a-IGTO (Sn:In:Ga = 61:21:18) | ML-r2SCAN+rVV10 (remark: a learned potential made the glass) | avg. bond length: 2.062 Å
a-Ge–Te–Se (31 at.% Ge, 31 at.% Te and 38 at.% Se) | ML-r2SCAN+rVV10 (remark: a learned potential made the glass) | avg. bond length: 2.513 Å
a-Ag–Al–Te (19 at.% Ag, 6 at.% Al and 75 at.% Te) | ML-r2SCAN+rVV10 (remark: a learned potential made the glass) | avg. bond length: 2.830 Å
amorphous gallium zinc germanium oxide (Zn/(Ga+Zn+Ge) = 0.39, Ge/(Ga+Zn+Ge) = 0.08) | ML-r2SCAN+rVV10 (remark: a learned potential made the glass) | avg. bond length: 1.913 Å
amorphous Sb78B11Nb11 oxide | ML-r2SCAN+rVV10 (remark: a learned potential made the glass) | avg. bond length: 1.932 Å
a-Ga–Ge–Se (21 at.% Ga, 44 at.% Ge and 35 at.% Se) | ML-r2SCAN+rVV10 (remark: a learned potential made the glass) | avg. bond length: 2.474 Å
amorphous Ti62La38 oxide | ML-r2SCAN+rVV10 (remark: a learned potential made the glass) | avg. bond length: 2.205 Å
amorphous Ti70Te30 oxide | ML-r2SCAN+rVV10 (remark: a learned potential made the glass) | avg. bond length: 1.935 Å